A fitted model's guesses for known or invented materials (not first-principles results).

## LaRhCuP₂ (space group I-4m2, no. 119)
ML-r2SCAN meta-GGA results
predicted band-gap energy: 0.00 eV

## TaTc₈La (space group Pmn2₁, no. 31)
ML-r2SCAN, quasi-harmonic to first order results
αV/3 at 300 K (r2SCAN): 6.3 10⁻⁶/K